Surrogate-model predictions

- monoclinic HfO<sub>2</sub> in P2<sub>1</sub>/c, no. 14, lithium–hydrogen complex (Li<sub>i</sub>–H<sub>i</sub>): estimated HSE06 binding energy for H<sub>i</sub><sup>+</sup> + Li<sub>i</sub><sup>+</sup> -> (H<sub>i</sub>–Li<sub>i</sub>)<sup>2+</sup> (energy cost of separating the pair) -0.09 eV
- diamond-cubic Ge, sodium–silicon complex (Na<sub>i</sub>–Si<sub>Ge</sub>): estimated HSE06 binding energy for E<sub>F</sub> = E<sub>v</sub> + E<sub>g</sub>/2 (energy cost of separating the pair) -0.01 eV